Within ML-r2SCAN, a-(Lu2O3)0.58(Sc2O3)0.23(Nb2O5)0.11(La2O3)0.08 (remark: a learned potential made the glass) is found to have a static relative permittivity of 18.4. Within ML-r2SCAN with HSE06 band edges, a Mg5Ga2/β-Ga2O3 (001) stack (remark: this method failed a lab check) is found to have an n-type SBH of 0.01 eV. Within ML-r2SCAN, the (101) surface of yttrium oxide fluoride [P41212] is found to have an ionization potential (IP) of 6.29 eV. Zr2TaN3 [C2/m] was studied in ML-r2SCAN, where its B_0 equals 292 GPa. Ag2AuSc3O6 [P-3m1] was studied in ML-r2SCAN0, where its ε_∞ equals 4.87. a Pd (111) coating on Mo-terminated tungsten carbide-structured MoC (0001) was studied in ML-r2SCAN+rVV10 (remark: this method failed a lab check), where its work of separation W_sep equals 5.07 J/m2. NaBr (100)/AlN (0001)A was studied in ML-r2SCAN+rVV10 with HSE06 band edges, where its VBM of NaBr relative to AlN equals -1.09 eV. Within ML-r2SCAN+U, a neutral oxygen-site vacancy in Cu3Cr4O12 [Im-3] (O-rich) is found to have an E_form of 2.01 eV.